Estimated by a model fitted to DFT

With ML-estimated r2SCAN+rVV10, we obtain for Ti3AlC (100) [Pm-3m] deposited on Ni3S2 (10-11) [R32] a work of separation per unit area of 3.35 J/m2.
Calculations on Pb (001)/anatase-type TiO2 (001) with ML-estimated r2SCAN+rVV10 (remark: this method failed a lab check: a work of adhesion's change between two substrates) yield an interface separation energy of 0.51 J/m2.
With ML-estimated r2SCAN+rVV10, we obtain for Im-3m V(110) on C2/m Nb2Se(001) a work of separation per unit area of 2.89 J/m2.
Calculations on Ir3Si (110) [I4/mcm] deposited on Ta3N5 (001) [Cmcm] with ML-estimated r2SCAN+rVV10 (remark: this method failed a lab check: work of separation) yield a work of separation per unit area of 3.08 J/m2.